A fitted model's guesses for known or invented materials

an In(101) coating on MoO2(−101) was studied in ML-r²SCAN+rVV10 (remark: this method failed a lab check), where its work of separation equals 0.67 J/m².
Within ML-r²SCAN, the (001) surface of Sc10Be3Zn8In5Ni18 (space group P4/nmm) is found to have a work function of 4.12 eV.